Surrogate-model predictions

Formula & Space group & Case & Theory & Remark & Result \\
\hline
zinc-blende InP & F-43m & As on In's site next to Ga on P's site & ML-HSE06 & - & binding energy (positive if they attract) (Fermi level at the conduction band's bottom) 1.09 eV \\
ordered zincblende GaInAs$_2$ & P$\bar{4}$m2, No. 115 & interstitial Si (Si$_{i}$) diffusion, q=0 & ML-HSE06 & - & migration barrier 0.62 eV \\
2H-WSe$_2$ & - & P$_{Se}$-Sn$_{W}$ pair & ML-estimated HSE06 & - & binding energy (positive if they attract) (between neutral defects) 0.21 eV \\
cubic Y$_2$O$_3$ & Ia$\bar{3}$, No. 206 & Ba$_{Y}$-K$_{i}$ pair & ML-HSE06 & shallow levels aren't counted & transition level above valence band (+1/0) 0.61 eV \\
MgO & - & interstitial P (P$_{i}$) diffusion, q=+1 & estimated HSE06 & - & migration barrier 1.15 eV \\
diamond-cubic Ge & Fd-3m & Na on Ge's site next to a vacancy of Ge & ML-estimated HSE06 & shallow levels aren't counted & transition level below conduction band (-2/-3) 0.14 eV \\
α-quartz SiO$_2$ & P3$_2$21, No. 154 & diffusion of the P$_{O}$-V$_{O}$ complex, q=+1 & surrogate r²SCAN & - & migration barrier 3.9 eV \\
GaP & F-43m & Ge migration by the interstitial mechanism, zinc-blende, charge +4 & estimated HSE06 & - & migration barrier 1.93 eV \\
ordered ferroelectric ZrHfO$_4$ & Pc, No. 7 & interstitial Mn (Mn$_{i}$) diffusion, q=+3 & ML-r²SCAN & - & migration barrier 2.19 eV \\
β-Ga$_2$O$_3$ & C2/m, No. 12 & complex of F substituting for O and vanadium in an interstitial position & estimated HSE06 & - & binding energy (positive if they attract) (F_O(+1) + vanadium_i(0) → F_O–vanadium_i(+1)) 0.14 eV \\
AlN & - & Ca$_{Al}$-N$_{Al}$ pair & estimated HSE06 & - & binding energy (positive if they attract) (Ca_Al(-1) + N_Al(-2) → Ca_Al–N_Al(-3)) -0.04 eV \\
orthorhombic Si$_2$N$_2$O & Cmc2$_1$, No. 36 & interstitial Ge (Ge$_{i}$) diffusion, q=-2 & ML-predicted r²SCAN & - & migration barrier 1.03 eV \\
hexagonal La2O3 & P-3m1 & C on O's site next to interstitial Ni & ML-predicted HSE06 & shallow levels aren't counted & transition level below conduction band (+6/+4) 3.09 eV \\
wurtzite GaN & P63mc & Fe on Ga's site next to interstitial Ga & ML-HSE06 & - & binding energy (positive if they attract) (Fe_Ga(0) + Ga_i(+2) → Fe_Ga–Ga_i(+2)) 2.41 eV \\
argutite (GeO$_2$) & - & B$_{Ge}$-Nb$_{Ge}$ pair & ML-estimated HSE06 & - & binding energy (positive if they attract) (between neutral defects) 3.86 eV \\
baddeleyite (ZrO$_2$) & - & Cl$_{O}$-Na$_{i}$ pair & ML-estimated HSE06 & - & binding energy (positive if they attract) (Fermi level at the conduction band's bottom) 0.38 eV \\
bixbyite In$_2$O$_3$ & Ia$\bar{3}$, No. 206 & interstitial Pt (Pt$_{i}$) diffusion, q=0 & ML-r²SCAN & - & migration barrier 1.38 eV \\
beta-Si$_3$N$_4$ & - & Ag$_{Si}$-O$_{i}$ pair & surrogate HSE06 & - & binding energy (positive if they attract) (Fermi level at the valence band's top) 0.93 eV \\
4H-SiC & - & Ga$_{Si}$-N$_{Si}$ pair & surrogate HSE06 & shallow levels aren't counted & transition level below conduction band (-1/-2) 0.15 eV \\
HfSiO$_4$ & I4$_1$/amd, No. 141 & B$_{Si}$-Ga$_{Hf}$ pair & surrogate HSE06 & - & binding energy (positive if they attract) (B_Si(-1) + Ga_Hf(-1) → B_Si–Ga_Hf(-2)) -0.25 eV \\
AlAs & - & P$_{Al}$-V$_{As}$ pair & ML-predicted HSE06 & - & binding energy (positive if they attract) (P_Al(0) + v_As(+1) → P_Al–v_As(+1)) 1.72 eV \\
CdTe & - & interstitial He (He$_{i}$) diffusion, q=0 & ML-estimated r²SCAN & - & migration barrier 0.57 eV \\
θ-Al$_2$O$_3$ & - & Sc$_{Al}$-Fe$_{i}$ pair & surrogate HSE06 & - & binding energy (positive if they attract) (Fermi level at the valence band's top) 0.07 eV \\
zircon (ZrSiO$_4$) & - & Ag$_{Zr}$-C$_{O}$ pair & estimated HSE06 & shallow levels aren't counted & transition level above valence band (+3/+2) 1.73 eV \\